Machine-learning estimates, not calculations

Crystal & Symmetry & Case & Functional & Result \\
\hline
GeO2 & P42/mnm & Cd migration by the vacancy mechanism, rutile, on Ge's site, paired with a vacancy of Ge, charge -6 & estimated HSE06 & migration energy 2.52 eV \\
Ta & Im-3m & strontium migration by the vacancy mechanism, bcc, on Ta's site, paired with a vacancy of Ta & estimated r2SCAN & migration barrier 1.3 eV \\
YOF & R-3m & Ar migration by the interstitial mechanism, rhombohedral, charge 0 & ML-predicted HSE06 & migration barrier 1.24 eV \\
TaN & P-6m2 & Mo_N + V_N complex, WC-type & ML-predicted r2SCAN & migration enthalpy 4.55 eV \\
SiC & - & substitutional Au on the Si sublattice diffusing with a Si vacancy with charge -2, 4H & surrogate r2SCAN & diffusion barrier 3.54 eV \\
GaAs & F-43m & C_As + V_As complex with charge -1, zinc-blende & ML-estimated r2SCAN & hopping barrier for long-range diffusion 2.44 eV \\
ZnO & P63mc & interstitially diffusing Ru, q = 0, wurtzite & ML-predicted r2SCAN & migration barrier 1.18 eV \\
AlN & P63mc & Cr atom at an interstitial site in charge state +1, wurtzite & estimated r2SCAN & activation energy for migration 2.13 eV \\
ZrO2 & - & vacancy-mediated Se_O (V_O partner) with charge +2, tetragonal & ML-predicted HSE06 & migration barrier 2 eV \\
La2O3 & P-3m1 & I_O with a neighbouring V_O carrying total charge +3, hexagonal & ML-HSE06 & kinetic barrier to long-range diffusion 1.9 eV \\
ZnS & - & Mo_i [+1], zinc-blende & surrogate HSE06 & migration enthalpy 0.96 eV \\